Approximate values from a learned model for materials that may not exist

| compound | symmetry | system | method | Δμ_tot [μB] |
|---|---|---|---|---|
| monoclinic Sr₃Fe₂Bi₂W₃O₂₀ | P2 | neutral tungsten monovacancy, W-rich regime | ML-r²SCAN | 0.1 |
| tetragonal MoO₃ | P4̄2₁m | neutral oxygen monovacancy, O-rich regime | ML-r²SCAN | 0.0 |
| Gd2O3 | C2/m | neutral Gd vacancy, Gd-rich | ML-r²SCAN | 4.8 |
| cubic Ti₃NiP₂As | Fd3̄m | neutral titanium monovacancy, Ti-rich regime | ML-r²SCAN | 0.0 |
| cubic SrSb₇O₁₂ | Im3̄ | neutral oxygen monovacancy, O-rich regime | ML-r2SCAN+U | 0.0 |
| orthorhombic Mo₂Ni₆Ir | Fmmm | neutral iridium monovacancy, Ir-rich regime | ML-r²SCAN | 0.0 |
| ZnSO4 | Pnma | neutral Zn vacancy, Zn-rich | ML-r²SCAN | 1.7 |
| RbZn2GaS4 | I-42m | neutral S vacancy, S-rich | ML-r²SCAN | 0.0 |
| SrLaFeVO6 | Pc | neutral Fe vacancy, Fe-rich | ML-r2SCAN+U | 3.8 |
| orthorhombic Sc₃Ga₅ | Pnma | neutral gallium monovacancy, Ga-rich regime | ML-r²SCAN | 0.0 |
| cubic Fe | P4₁32 | neutral vacancy, Fe-rich regime | ML-r²SCAN | -2.0 |
| BaTe6 | Pbca | neutral Te vacancy, Te-rich | ML-r2SCAN+rVV10 | 0.0 |
| triclinic Hf₂Mg₁₂PtN₁₂ | P1̄ | neutral nitrogen monovacancy, N-rich regime | ML-r²SCAN | 0.9 |
| hexagonal CaH | P6₃/m | neutral calcium monovacancy, Ca-rich regime | ML-r²SCAN | 0.0 |
| tetragonal Ba₈HfC₇O₂₄ | I4mm | neutral barium monovacancy, Ba-rich regime | ML-r²SCAN | 1.1 |
| Ni3C | P6322 | neutral Ni vacancy, Ni-rich | ML-r²SCAN | 0.0 |